Machine-learning estimates, not calculations

NaInS2(10-14) [R-3m]/MnSe(100) [Fm-3m] junction by ML-estimated r2SCAN+rVV10 => ideal work of separation 1.01 J/m2
Co2Si(001) [Pnma]/RbYS2(11-20) [R-3m] junction by ML-estimated r2SCAN+rVV10 (remark: this method failed a lab check: work of separation) => ideal work of separation 1.23 J/m2
Ti2N(110) [P4_2/mnm]/RbTmS2(0001) [R-3m] junction by ML-estimated r2SCAN+rVV10 (remark: this method failed a lab check: work of separation) => ideal work of separation 1.16 J/m2
Ag3AsS4(010) [Pmn2_1]/Cu2HgSiS4(010) [Pmn2_1] junction by ML-estimated r2SCAN+rVV10 => ideal work of separation 0.71 J/m2